Estimated by a model fitted to DFT

formula  method  remark  result
Ta<sub>2</sub>Ni(110) [I4/mcm]/Sr(10-10) [P6<sub>3</sub>/mmc] junction  estimated r2SCAN+rVV10  -  work of interfacial separation 2.34 J/m²
Ni<sub>5</sub>Ge<sub>3</sub>(100) [C2]/Co(0001) [P6<sub>3</sub>/mmc] junction  estimated r2SCAN+rVV10  -  work of interfacial separation 3.67 J/m²
CuZn(110) coating on Si-terminated RuSi(111)  estimated r2SCAN+rVV10  this method has passed no lab check, and failed one on pairs that react  work of separation (WoS) 2.63 J/m²
LiOH(001) [P4/nmm]/GaN(10-10) [P6<sub>3</sub>mc] junction  estimated r2SCAN+rVV10  -  work of interfacial separation 0.79 J/m²
MnIr(101) [P4/mmm]/P(010) [Cmce] junction  estimated r2SCAN+rVV10  this method failed a lab check: work of separation  work of interfacial separation 2.04 J/m²
Nb<sub>3</sub>B<sub>4</sub>(001) [Immm]/CuAlO<sub>2</sub>(11-20) [R-3m] junction  estimated r2SCAN+rVV10  this method failed a lab check: work of separation  work of interfacial separation 1.96 J/m²
NbN(10-11) [P-6m2]/AgScSe<sub>2</sub>(10-10) [P-3m1] junction  estimated r2SCAN+rVV10  this method failed a lab check: work of separation  work of interfacial separation 2.23 J/m²
Rb<sub>2</sub>Se(111) [Fm-3m]/SeO<sub>2</sub>(100) [P4<sub>2</sub>/mbc] junction  estimated r2SCAN+rVV10  -  work of interfacial separation 0.42 J/m²
P63/mmc ZrNi3(10-10) on P6/mmm MgB2(10-11)  estimated r2SCAN+rVV10  -  work of interfacial separation 3.78 J/m²
NdPt<sub>2</sub>(111) [Fd-3m]/CrB<sub>4</sub>(001) [Pnnm] junction  estimated r2SCAN+rVV10  -  work of interfacial separation 3.8 J/m²
Pm-3m TiIr3(100) on I4/m Hf5Te4(110)  estimated r2SCAN+rVV10  -  work of interfacial separation 2.79 J/m²
Fm-3m ThSe(100) on Fm-3m MgO(100)  estimated r2SCAN+rVV10  this method failed a lab check: work of separation  work of interfacial separation 0.39 J/m²